Surrogate-model predictions for real and hypothetical materials

At the ML-r2SCAN+U+rVV10 level, monoclinic Hf6Ti3V2O20 (Pm) shows a predicted VBM–CBM gap of 0.77 eV.
According to ML-DFT-r2SCAN, rhombohedral CaAg6F8 (R-3) (remark: without LO-TO splitting) has a highest optical phonon frequency at Γ of 394 cm^-1.
According to ML-DFT-r2SCAN, Vac_Pd[0] in orthorhombic BaSr2Pd2 (Cmc2_1) (Pd-rich limit) has a defect formation enthalpy ΔHf of 1.27 eV.
At the ML-r2SCAN+rVV10 level, the (01-15) surface of Zn2ZrTe4 (R-3m) shows a WF of 4.97 eV.
According to ML-DFT-r2SCAN, monoclinic TlIn5S8 (Cm) has a bulk modulus of 39.3 GPa.
According to ML-DFT-r2SCAN, orthorhombic MgGaO(ScO3) (Pnma) (at 300 kelvin) has a monoisotopic lattice thermal conductivity of 9.2 W m⁻¹ K⁻¹.
At the ML-HSE06+SOC level, GaAs0.5625P0.125Sb0.3125/Al0.5625Ga0.4375As0.6875P0.3125 on GaAs(001) (remark: this method failed a lab check) shows a CBM of Al0.5625Ga0.4375As0.6875P0.3125 relative to GaAs0.5625P0.125Sb0.3125 of 0.02 eV.
According to ML-r2SCAN+rVV10, 75.6SiO2·11.1Li2O·13.3TiO2 glass (remark: a learned potential made the glass) has a density (d) of 2.42 g/cm^3.